Machine-learning estimates, not calculations

ML-predicted HSE06 run on quartz (SiO2) (P3221), vacancy of O next to interstitial F finished: binding energy (positive if they attract) (v_O(0) + F_i(-1) → v_O–F_i(-1)) = 0.49 eV
ML-estimated HSE06 run on zinc-blende ZnS (F-43m), Hf_Zn-N_S complex finished: complex binding energy, Hf_Zn(+2) + N_S(-1) → Hf_Zn–N_S(+1) = 1.45 eV
ML-predicted r2SCAN run on NiSi2 (Fm-3m), N migration by the vacancy mechanism, fluorite-type, on Ni's site, paired with a vacancy of Ni finished: migration barrier = 2.88 eV
surrogate HSE06 run on Hf0.5Zr0.5O2 in hafnia's polar orthorhombic form, with Hf and Zr in alternate (001) planes, nearest-neighbor pair of a Li_i interstitial and substitutional Re on the Zr sublattice finished: binding energy for Re_Zr(+1) + Li_i(+1) → Re_Zr–Li_i(+2) = 0.02 eV
ML-r2SCAN run on GaN (P63mc), interstitial Zr with charge 0, wurtzite finished: kinetic barrier to long-range diffusion = 1.67 eV
ML-HSE06 run on sinoite (Si2N2O), complex of a Ti_Si substitution and an extra, interstitial N atom (remark: shallow levels aren't counted) finished: thermodynamic +2/+1 level above the valence band = 0.32 eV
ML-HSE06 run on wurtzite BeO, Ga_Be-V_O complex finished: binding energy (positive if they attract) (Ga_Be(+1) + v_O(+2) → Ga_Be–v_O(+3)) = -1.46 eV
ML-predicted HSE06 run on rutile TiO2, Br_O–V_O complex in the +3 charge state finished: hopping barrier for long-range diffusion = 1.83 eV
ML-predicted HSE06 run on InGaZnO4 (P2/m), Hf substituting for In and Si substituting for Ga side by side, an ordered alloy finished: binding energy (Fermi level at mid-gap) = -0.13 eV
ML-predicted r2SCAN run on Al2O3, Ta in interstitial configuration carrying total charge +5, θ-phase finished: activation energy for migration = 2.33 eV
surrogate HSE06 run on HfO2 (Pca21), Si_O substitutional defect as a nearest neighbour of the Ta-on-Hf substitution finished: binding energy with pair and constituents neutral = 2.38 eV
surrogate HSE06 run on diamond (C), nearest-neighbour configuration of an extra O atom between lattice sites and the Pt_C substitutional defect (remark: shallow levels aren't counted) finished: +2/+1 level relative to the VBM = 0.14 eV
surrogate HSE06 run on alpha-quartz GeO2 (P3121), Mn on Ge's site next to Zr on Ge's site finished: binding energy (positive if they attract) (between neutral defects) = 0.22 eV
estimated HSE06 run on monoclinic Ga2O3, Zn_Ga-O_i complex (remark: shallow levels aren't counted) finished: transition level above valence band (0/-1) = 2.09 eV
ML-HSE06 run on bulk hexagonal BN, Li on B's site next to Sc on B's site (remark: shallow levels aren't counted) finished: transition level below conduction band (+2/+1) = 5.38 eV
ML-estimated HSE06 run on zinc-blende BAs, nearest-neighbor pair of Ti on the B site and Si replacing an As atom finished: binding energy of the neutral pair = 1.73 eV
estimated r2SCAN run on Si3N4 (P63/m), Br atom at an interstitial site carrying total charge +3, β-phase finished: migration energy = 0.54 eV
ML-predicted HSE06 run on CaF2 (Fm-3m), I_F substitution beside a Hf atom occupying a Ca site (remark: shallow levels aren't counted) finished: ε(-1/-2) − E_V = 9.29 eV
ML-estimated HSE06 run on tetragonal SrTiO3, Al_Ti-P_Sr complex finished: binding energy for all-neutral constituents = 2.9 eV
surrogate HSE06 run on sphalerite ZnTe, substitutional Hf on the Zn site immediately neighbouring a single N interstitial (remark: shallow levels aren't counted) finished: depth of the +1/-1 level below the CBM = 0.41 eV
surrogate HSE06 run on MgO (Fm-3m), Nb_Mg–V_Mg complex in the +1 charge state, rock-salt finished: long-range migration barrier = 3.55 eV
ML-estimated HSE06 run on CdTe (F-43m), interstitial B atom [-1], zinc-blende finished: rate-limiting migration barrier = 0.86 eV
ML-estimated r2SCAN run on GaSb (F-43m), interstitial N, q = +1, zinc-blende finished: migration energy = 0.8 eV
ML-estimated HSE06 run on bixbyite In2O3, nearest-neighbour configuration of a single Ta atom replacing In and substitutional S on the O site finished: pair binding energy (S_O(+6) + Ta_In(+2) → S_O–Ta_In(+8)) = -2.82 eV